Surrogate-model predictions

cubic BN, Ca replacing a B atom paired with the N vacancy by ML-estimated HSE06 (remark: shallow levels aren't counted) → distance of the +2/+1 level below the conduction band 4.37 eV